Rb2BaMo2O8 (space group R-3m) by ML-DD-r2SCANH with spin-orbit coupling => predicted bandgap 7.9 eV
Co7Sb2O12 (space group #5) by ML-GW (G0W0 from HSE06) => predicted bandgap 2.3 eV
Mg2InTaN4 (space group I-42m) by ML-DFT-HSE06 => predicted bandgap 3.4 eV
Al8Hf3O18 (space group #12) by ML-DFT-HSE06 => predicted bandgap 5.9 eV
Li3Tb2GdTe6 (space group #160) by ML-DFT-HSE06 (remark: 4f levels left out) => predicted bandgap 1.6 eV
CuIn3Al8Sb12 (space group P1) by ML-DFT-HSE06 => predicted bandgap 0.0 eV
ScGaS3 (space group #159) by ML-DD-r2SCANH with spin-orbit coupling => predicted bandgap 2.8 eV
Ti3Si4O6F10 (space group #55) by ML-DFT-HSE06 => predicted bandgap 1.7 eV